TaSi15B8P8 in C2 (temperature: 300) was studied in ML-r²SCAN, where its r2SCAN-BTE orientationally averaged lattice thermal conductivity at 300 K in the isotopically pure limit equals 48 W/(m K).
amorphous boron-sulfur-oxygen-hydrogen (12 at.% B, 69 at.% S, 11 at.% O and 8 at.% H, density 2.462 g/cm³) was studied in ML-r²SCAN+rVV10 (remark: a learned potential made the glass), where its E equals 37.1 GPa.